A fitted model's guesses for real and hypothetical materials:

compound  symmetry  functional  result
plutonium manganese silicide PuMn2Si2  I4/mmm  ML-r2SCAN  mean linear CTE at 300 K 11 ppm/K
cobalt iron carbide Co2FeC  Fm-3m  ML-r2SCAN  mean linear CTE at 300 K 8 ppm/K
TaScRu  Pnma  ML-r²SCAN, quasi-harmonic to first order  α_V/3 at 300 K (r2SCAN) 7 ppm/K
hafnium thorium carbide HfThC2  R-3m  ML-r²SCAN, quasi-harmonic to first order  α_V/3 at 300 K (r2SCAN) 7 ppm/K
copper tantalum selenide  P42/mnm  ML-r²SCAN+rVV10, quasi-harmonic to first order  α_V/3 at 300 K (r2SCAN) 13 ppm/K
Hf3Ge2As4  Pnma  ML-r²SCAN+rVV10  mean linear CTE at 300 K 10 ppm/K
calcium magnesium sulfide Ca2MgS3  C2/m  ML-r2SCAN  mean linear CTE at 300 K 15 ppm/K
Ti3N2B  C2/m  ML-r²SCAN+rVV10, quasi-harmonic to first order  α_V/3 at 300 K (r2SCAN) 7 ppm/K